Output of a DFT surrogate (not calculations):

P-3m1 MgI2(0001) on R-3 MgTiO3(0001) | ML-r2SCAN+rVV10 | shortest interfacial contact distance: 3.02 Å
P-3m1 Hf2N2S(0001) deposited on P4/nmm Ta2Se(001) | ML-r2SCAN+rVV10 | shortest interfacial contact distance: 3.03 Å
P42/mnm MoO2(100) deposited on Fm-3m CaF2(111) | ML-r2SCAN+rVV10 | shortest interfacial contact distance: 1.97 Å
Fm-3m Al(111) deposited on P41212 MgAs4(103) | ML-r2SCAN+rVV10 | shortest interfacial contact distance: 2.48 Å
I4/mmm MoSi2(001) deposited on Pnma Sb2S3(101) | ML-r2SCAN+rVV10 | shortest interfacial contact distance: 2.14 Å
Cmcm Ca3VN3(001) deposited on Cmcm KCuO2(110) | ML-r2SCAN+rVV10 | shortest interfacial contact distance: 2.19 Å
P-4m2 InGaSb2(100) [zincblende (110)] deposited on P6/mmm ZrB2(0001) | ML-r2SCAN+rVV10 | shortest interfacial contact distance: 2.68 Å
Fm-3m HfO2(111) deposited on F-43m GaAs(110) | ML-r2SCAN+rVV10 | shortest interfacial contact distance: 1.94 Å
P-6m2 WC(10-10) deposited on P3121 Se(10-10), coincidence cell 2 | ML-r2SCAN+rVV10 | shortest interfacial contact distance: 1.96 Å
P21/m HfSe3(001) deposited on Fd-3m MgCu2(111), coincidence cell 3 | ML-r2SCAN+rVV10 | shortest interfacial contact distance: 2.36 Å
I4/mmm In(110) deposited on Fm-3m Cu(100), coincidence cell 2 | ML-r2SCAN+rVV10 | shortest interfacial contact distance: 2.61 Å
Fm-3m PbF2(110) deposited on P63/mcm Zr5Si3(10-11) | ML-r2SCAN+rVV10 | shortest interfacial contact distance: 2.01 Å
Fm-3m Co2MnSn(110) deposited on Fd-3m PrMg2(100) | ML-r2SCAN+rVV10 | shortest interfacial contact distance: 2.56 Å
Fm-3m Ag(111) deposited on P43212 Cu2S(100) | ML-r2SCAN+rVV10 | shortest interfacial contact distance: 2.55 Å
R3m MoS2(0001) deposited on Cmc21 Cs2S3(110) | ML-r2SCAN+rVV10 | shortest interfacial contact distance: 3.37 Å
R-3c NdAlO3(01-12) on P4/nmm BiOF(001) | ML-r2SCAN+rVV10 | shortest interfacial contact distance: 2.13 Å
Fm-3m Au(100) deposited on P-62m NaO(10-10) | ML-r2SCAN+rVV10 | shortest interfacial contact distance: 2.41 Å
Im-3m Cr(110) on P212121 BaSiO3(001) | ML-r2SCAN+rVV10 | shortest interfacial contact distance: 2.08 Å
P21/m ZrTe3(001) deposited on P63/mmc Tb(10-11) | ML-r2SCAN+rVV10 | shortest interfacial contact distance: 2.97 Å
I-4 InPS4(100) on Im-3 IrP3(100) | ML-r2SCAN+rVV10 | shortest interfacial contact distance: 2.17 Å
F-43m GaAs(111)A deposited on I41/amd Sn(100) | ML-r2SCAN+rVV10 | shortest interfacial contact distance: 2.66 Å
Fm-3m ScAs(100) deposited on R-3m RbSmO2(0001) | ML-r2SCAN+rVV10 | shortest interfacial contact distance: 3.68 Å
Ccce AuSn4(010) deposited on Fd-3m Ge(110) | ML-r2SCAN+rVV10 | shortest interfacial contact distance: 2.59 Å
P-6m2 WN(10-10) deposited on P63mc AlN(0001)B, coincidence cell 2 | ML-r2SCAN+rVV10 | shortest interfacial contact distance: 1.85 Å
Fd-3m TiW(110) [bcc (110)] deposited on Fm-3m TbAs(100) | ML-r2SCAN+rVV10 | shortest interfacial contact distance: 2.57 Å
R-3m NaInSe2(11-20) deposited on F-43m InP(110) | ML-r2SCAN+rVV10 | shortest interfacial contact distance: 2.59 Å
I4/mmm SrO2(001) deposited on R-3m LaSb5O12(10-14) | ML-r2SCAN+rVV10 | shortest interfacial contact distance: 2.12 Å
R-3m NaYS2(10-14) deposited on P42/mnm SnO2(110) | ML-r2SCAN+rVV10 | shortest interfacial contact distance: 2.26 Å
Fm-3m CaF2(111) deposited on Fddd RuGa2(001) | ML-r2SCAN+rVV10 | shortest interfacial contact distance: 2.22 Å
Pca21 HfO2(100) deposited on R-3c IrF3(10-14) | ML-r2SCAN+rVV10 | shortest interfacial contact distance: 1.98 Å
R-3m TlBiTe2(10-11) deposited on Fm-3m TiN(100) | ML-r2SCAN+rVV10 | shortest interfacial contact distance: 2.87 Å
Cmcm YGe(001) on R-3m Cs2O(0001) | ML-r2SCAN+rVV10 | shortest interfacial contact distance: 3.65 Å